Neural-network predictions for real and hypothetical materials (not first-principles results):

We ran ML-r²SCAN+rVV10, against HSE06's band edges on an antimony-on-tellurium substitution in Zn₃Te₂Se (space group Cc, monoclinic) and found that its deepest defect energy level (above the VBM or below the CBM, whichever is closer) is 0.53 eV.

When the hydrogen interstitial in InSb (space group P6₃mc, hexagonal) is calculated with ML-r²SCAN+rVV10, against HSE06's band edges, the deepest defect energy level (above the VBM or below the CBM, whichever is closer) is 0.105 eV.